Surrogate-model predictions

compound; theory; work of separation [J/m²]
cubic Ta3Al2C(110)/orthorhombic CaAg(001) stack; ML-predicted r²SCAN+rVV10; 2.21
P63/mmc LaSeF(0001) on I4/mmm Ba2PbO4(112); ML-predicted r²SCAN+rVV10; 1.67
CaFe2O4-type SrY2O4(001)/tetragonal CsN3(101) stack; ML-predicted r²SCAN+rVV10; 0.77
tetragonal Mo3B2(100)/monoclinic Co2Al9(001) stack; ML-predicted r²SCAN+rVV10; 5.14